# A fitted model's guesses for materials that may not exist

Sb2Te in R-3m, (0001) surface by ML-r2SCAN+rVV10 -> surface formation energy 0.19 J m⁻²